Surrogate-model predictions

surrogate r2SCAN+rVV10 run on orthorhombic ScGe(111)/orthorhombic Ru₅Si₃(010) interface finished: W_sep = 3.1 J m⁻²
surrogate r2SCAN+rVV10 run on cubic TmNiSb(110)/monoclinic As₂Se₃(010) interface finished: W_sep = 1.3 J m⁻²
surrogate r2SCAN+rVV10 run on rhombohedral LaCuO₂(011̄2)/trigonal SnS₂(0001) interface finished: W_sep = 0.6 J m⁻²
surrogate r2SCAN+rVV10 run on orthorhombic ZrPtGe(100)/cubic Cu(100) interface finished: W_sep = 3.2 J m⁻²
surrogate r2SCAN+rVV10 run on hexagonal Nb₂AlC(0001)/orthorhombic ZrGe(001) interface finished: W_sep = 3.9 J m⁻²
surrogate r2SCAN+rVV10 run on triclinic Ca₂V₂O₇(001)/cubic C(111) interface finished: W_sep = 1.8 J m⁻²
surrogate r2SCAN+rVV10 run on Fd-3m ZnAl2S4(100) on Pm-3m Ca3BiN(110) finished: W_sep = 0.8 J m⁻²
surrogate r2SCAN+rVV10 run on I4mm BaSrTi2O6(100) [perovskite (110)] on Cmcm Sr2Ta2O7(010) finished: W_sep = 1 J m⁻²